# Values estimated by a neural network for real and hypothetical materials (not calculations)

We ran ML-r2SCAN+rVV10 on the (103) surface of SbTeCl in Pnma and found that its surface energy per unit area is 0.25 J/m^2. We ran ML-r2SCAN meta-GGA on AgPd8Fe2 in C2/m and found that its plasma energy ħω_p is 4.41 eV. When Al2ZnSiN4 in Pc is calculated with ML-r2SCAN meta-GGA, the average electron effective mass is 0.33 m0. When amorphous B22.1Si16O55.8N6.2 is calculated with ML-r2SCAN meta-GGA (remark: a learned potential made the glass), the static relative permittivity εr is 3.78. We ran ML-RPBE on a (010)-oriented SnSc2Te4 surface in Cm and found that its DFT-RPBE OH adsorption energy is -0.74 eV. We ran ML-r2SCAN+U on Fe2Li4O5 in C2/c and found that its average electron effective mass is 11.7 m0. When NbCrN on GaN(000-1) is calculated with ML-r2SCAN with HSE06 band edges (remark: this method failed a lab check), the electron barrier height is 0.89 eV. When a (10-10)-oriented AlNaAsH surface in P63mc is calculated with ML-r2SCAN meta-GGA, the surface energy per unit area is 0.62 J/m^2. We ran ML-r2SCAN meta-GGA on a (100)-oriented Sr2GeAs2 surface in P21/c and found that its ionization potential is 3.29 eV. We ran ML-r2SCAN meta-GGA on Al3MnSc3Ge2 in P-62m and found that its shear modulus μ is 74 GPa. When VRb2Br6 in Immm is calculated with ML-HSE06 hybrid DFT, the estimated band gap is 1.30 eV. We ran ML-PBE0 on TcFrO4 in P21/c and found that its static dielectric constant κ is 5.77.